Estimated by a model fitted to DFT

Within ML-r2SCAN+rVV10, I4/mcm Ta2Si(101) on C2/m Ni3Sn4(001) is found to have a work of interfacial separation of 2.85 J m⁻². Within ML-r2SCAN+rVV10, a film of bcc cesium(100) on hexagonal praseodymium(0001) is found to have a work of interfacial separation of 0.43 J m⁻². Within ML-r2SCAN+rVV10, a film of tetragonal molybdenum dioxide (100) on H-phase Ti2AlN(10-10) is found to have a work of interfacial separation of 2.01 J m⁻². Within ML-r2SCAN+rVV10, a film of cubic strontium chloride (110) on cubic lutetium titanate (100) is found to have a work of interfacial separation of 0.9 J m⁻². Within ML-r2SCAN+rVV10, a film of cubic lead selenide (111) on MoSi2-type OsAl2(101) is found to have a work of interfacial separation of 1.81 J m⁻². Within ML-r2SCAN+rVV10, a film of hexagonal nickel arsenide (10-11) on monoclinic Nb6C5(021) is found to have a work of interfacial separation of 3.02 J m⁻². Within ML-r2SCAN+rVV10, the niobium(110)/monazite-type lanthanum phosphate (010) interface (remark: this method failed a lab check: a work of adhesion's change between two substrates) is found to have a work of separation (WoS) of 0.93 J m⁻². a film of α-Co2Si(100) on monoclinic niobium diantimonide (20-1) was studied in ML-r2SCAN+rVV10, where its work of interfacial separation equals 3.43 J m⁻². Within ML-r2SCAN+rVV10, P6/mmm MgB2(0001) on Pbca ZnSb(001) (remark: this method failed a lab check: work of separation) is found to have a work of interfacial separation of 1.88 J m⁻². a film of hexagonal potassium phosphide (10-10) on monoclinic nickel tungstate (120) was studied in ML-r2SCAN+rVV10, where its work of interfacial separation equals 1.1 J m⁻². Within ML-r2SCAN+rVV10, a film of C49 zirconium disilicide (010) on rhombohedral molybdenum diboride (10-14) is found to have a work of interfacial separation of 3.24 J m⁻². a film of inverse perovskite Ti3AlN(100) on hexagonal tungsten carbide (10-10) was studied in ML-r2SCAN+rVV10, where its work of interfacial separation equals 5.2 J m⁻². a film of cubic gallium arsenide (110) on tetragonal tin monoxide (001) was studied in ML-r2SCAN+rVV10, where its work of interfacial separation equals 0.43 J m⁻². Within ML-r2SCAN+rVV10, a film of rhombohedral NaHoS2(10-14) on cubic barium stannate (100) is found to have a work of interfacial separation of 1.88 J m⁻². a film of tetragonal niobium phosphide (001) on cubic sodium selenide (111) was studied in ML-r2SCAN+rVV10 (remark: this method failed a lab check: work of separation), where its work of interfacial separation equals 0.8 J m⁻². Within ML-r2SCAN+rVV10, Fm-3m Co2MnGa(110) on Fm-3m LaH2(111) is found to have a work of interfacial separation of 2.19 J m⁻².